SrLa2O4 (space group Pnma, No. 62), V_La, in the growth that favours it most by ML-r2SCAN with HSE06 band edges (remark: further charges may be stable) → formation energy (EF = Eg/2) 0.6 eV
ZrPdCs (space group I-4c2), (310) surface by ML-r2SCAN meta-GGA → electron work function 2.2 eV
Hf3Pd13 (space group Amm2) by ML-r2SCAN meta-GGA → heat of formation -0.7 eV per atom
amorphous Al52Na48 oxide by ML-r2SCAN meta-GGA (remark: a learned potential made the glass) → static relative permittivity εr 7.4